Cs$_2$Cu$_2$GeS$_4$ (space group P2/c, monoclinic) was studied in ML-r2SCAN, where its phonon contribution to the Helmholtz free energy (T = 50 K) equals 28.2 meV/atom.
GdSc$_3$O$_6$ (space group C2, monoclinic) was studied in ML-r2SCAN and HSE06, where its second-order elastic constant C$_{11}$ equals 257 GPa.
Within ML-r2SCAN + SOC, Tl2ZnF4 (space group Pnma) is found to have a spin splitting of the conduction band of 0.0 meV.
Within ML-HSE06, AgSm5Ta4O18 (space group Pmc2_1) (remark: 4f levels left out) is found to have an estimated band-gap energy (incl. SOC) of 3.99 eV.